| Compound | Symmetry | Theory | Inverse volume compressibility [GPa] |
|---|---|---|---|
| Ca2GeBi | Cmcm | ML-r2SCAN+rVV10 | 41 |
| Ti5Ta5Si6 | Amm2 | ML-r2SCAN | 187 |
| Ba9Mg4N | I4/m | ML-r2SCAN | 14 |
| Mg3Pd7Si4 | C2/m | ML-r2SCAN | 135 |
| BaNaZrNbO6 | R-3m | ML-r2SCAN | 149 |
| Sr2SnIrO6 | R-3 | ML-r2SCAN | 172 |
| Ni4PdPt | Pmmm | ML-r2SCAN | 209 |
| Sr2P3IrAs4 | P-4m2 | ML-r2SCAN | 67 |
| La6Ti23Bi | Fm-3m | ML-r2SCAN | 72 |
| K2P2S6 | Immm | ML-r2SCAN+rVV10 | 15 |
| La4SiOS2 | P2/m | ML-r2SCAN+rVV10 | 80 |
| Rb3(B12Au12)Br | R-3m | ML-r2SCAN | 53 |
| LaYGe2 | Cmcm | ML-r2SCAN | 72 |
| CrZr2TeBi5 | Cm | ML-r2SCAN+rVV10 | 57 |
| Sc9BTe6S3 | Cmmm | ML-r2SCAN | 72 |
| C12H6S2O4Hf | Pmn21 | ML-r2SCAN+rVV10 | 16 |
| Ca3YZn4 | P6/m | ML-r2SCAN | 40 |
| Sc4Co4Ni2B9Pd18 | I4/mmm | ML-r2SCAN | 192 |
| Ba2MgW3Sn4 | P-4m2 | ML-r2SCAN | 69 |
| Pt3CuAg5 | Cmcm | ML-r2SCAN | 156 |
| ScZr2Al9 | R-3m | ML-r2SCAN | 103 |
| YVGaFeSb4 | I4mm | ML-r2SCAN | 70 |
| Ga2SiO5 | P-43m | ML-r2SCAN+U | 157 |
| SrMgIn2Zn | P-3m1 | ML-r2SCAN | 42 |